Task: estimate the ML-DFT-r2SCAN result for Ca and Hf on each other's sites in CaHf2O5 (C2/c) (charge: 0).
Answer: close anti-site pair energy 1.67 eV

Task: estimate the ML-DFT-r2SCAN result for the (1 0 0) surface of bismuth chromium sulfide (Bi6CrS3) (P2_1/m).
Answer: vacuum work function 4.05 eV